Estimates, from a fitted model

For each compound: ML-estimated formation enthalpy per atom [eV/atom]; ML-estimated T_m [kelvin]; ML-estimated Debye temperature θ_D [K]
YbRu2: -0.26 1776 225
Cd2.6Y0.26F0.4: -0.49 856 202
Ca2PrNbO6 (P2_1/c): -3.4 2406 474
Cs2Al6CoO11: -3.0 1827 444
PtI: -0.12 958 128
CuAs: -0.02 846 256
KBCl4: -1.6 444 177
H4BrO4F: -0.48 313 262